ML estimates.

[an ML model of a dielectric-dependent hybrid + spin-orbit coupling] KTaO3/PbHf0.5Ti0.5O3 on K0.5Ag0.5TaO3(001) (remark: this method failed a lab check): CBM of the second layer relative to the first layer = 0.48 eV
[an ML model of a dielectric-dependent hybrid + spin-orbit coupling] BaxPb1−xTiO3 (x = 0.5)/KTaxSb1−xO3 (x = 0.5) heterojunction, pseudomorphic on KTaO3(001) (remark: this method failed a lab check): CBM of the second layer relative to the first layer = 1.09 eV
[an ML model of a dielectric-dependent hybrid + spin-orbit coupling] Ba0.5Pb0.5Zr0.25Hf0.75O3/KxAg1−xTaO3 (x = 0.5) heterojunction, pseudomorphic on SrTiO3(001) (remark: this method failed a lab check): CBM of the second layer relative to the first layer = -0.78 eV
[an ML model of a dielectric-dependent hybrid + spin-orbit coupling] LaGaO3/BiAlxSc1−xO3 (x = 0.25) heterojunction, pseudomorphic on KTaO3(001) (remark: this method failed a lab check): CBM of the second layer relative to the first layer = -1.11 eV
[an ML model of a dielectric-dependent hybrid + spin-orbit coupling] PbZrO3/LaScO3 heterojunction, pseudomorphic on NdGaO3(001) (remark: this method failed a lab check): CBM of the second layer relative to the first layer = 2.14 eV
[an ML model of a dielectric-dependent hybrid + spin-orbit coupling] KTa0.5Nb0.5O3/LaAl0.25Lu0.75O3 on NaTa0.25Sb0.75O3(001) (remark: this method failed a lab check): CBM of the second layer relative to the first layer = 3.59 eV
[an ML model of a dielectric-dependent hybrid + spin-orbit coupling] SrxPb1−xHfO3 (x = 0.5)/YInO3 heterojunction, pseudomorphic on YInO3(001) (remark: this method failed a lab check): CBM of the second layer relative to the first layer = 0.23 eV
[an ML model of a dielectric-dependent hybrid + spin-orbit coupling] PbSnO3/SrZrO3 heterojunction, pseudomorphic on Ba0.5Pb0.5Hf0.75Sn0.25O3(001) (remark: this method failed a lab check): CBM of the second layer relative to the first layer = 1.96 eV
[an ML model of a dielectric-dependent hybrid + spin-orbit coupling] β-(AlxGa1−x)2O3 (x = 0.375)/β-(AlxGa1−x)2O3 (x = 0.625) heterojunction, pseudomorphic on β-AlGaO3(−201) (remark: this method failed a lab check): CBM of the second layer relative to the first layer = 0.48 eV
[an ML model of a dielectric-dependent hybrid + spin-orbit coupling] Sr0.5Pb0.5TiO3/La0.5Y0.5Al0.75Ga0.25O3 on PbTiO3(001) (remark: this method failed a lab check): CBM of the second layer relative to the first layer = 2.98 eV
[an ML model of a dielectric-dependent hybrid + spin-orbit coupling] KTaxNb1−xO3 (x = 0.5)/KNbO3 heterojunction, pseudomorphic on LaScO3(001) (remark: this method failed a lab check): CBM of the second layer relative to the first layer = -0.28 eV
[an ML model of a dielectric-dependent hybrid + spin-orbit coupling] PbTiO3/LaxY1−xScO3 (x = 0.5) heterojunction, pseudomorphic on NdScO3(001) (remark: this method failed a lab check): CBM of the second layer relative to the first layer = 2.83 eV